Surrogate-model predictions

According to surrogate r²SCAN+rVV10, In(101) with a Re(0001) overlayer has an ideal work of separation of 2.88 J m-2.

At the surrogate r²SCAN+rVV10 level, PrB₆(111) with a TiB₂(0001) overlayer shows an ideal work of separation of 4.26 J m-2.

According to surrogate r²SCAN+rVV10, Fm-3m Co2MnGa(110) on Immm Ti3B4(001) has an ideal work of separation of 3.8 J m-2.

At the surrogate r²SCAN+rVV10 level, hexagonal CdSe(112̄0) with a Tl(101̄0) overlayer (remark: this method failed a lab check: work of separation) shows an ideal work of separation of 0.42 J m-2.